Within ML-r²SCAN+rVV10, the (112) surface of DyNi2P2 [No. 139] is found to have a surface energy of 1.51 J/m². The (101) surface of CdIn7F2 [No. 139] was studied in ML-DFT-r2SCAN, where its surface energy equals 0.33 J/m². Within ML-r²SCAN+rVV10, the (010) surface of Ag2MgSiTe4 [Pc] is found to have a surface energy of 0.32 J/m². The (0001) surface of MgTiGe3O9 [No. 148] was studied in ML-DFT-r2SCAN, where its surface energy equals 1.09 J/m². Within ML-DFT-r2SCAN, the (001) surface of Ca4Al3Si [Pmm2] is found to have a surface energy of 0.50 J/m². Within ML-DFT-r2SCAN, the (001) surface of Ga8C [P21/m] is found to have a surface energy of 0.55 J/m². The (110) surface of CaAl5PC2N2 [No. 5] was studied in ML-DFT-r2SCAN, where its surface energy equals 1.73 J/m². The (14-50) surface of Rh3Ni4 [R-3] was studied in ML-DFT-r2SCAN, where its surface energy equals 2.14 J/m².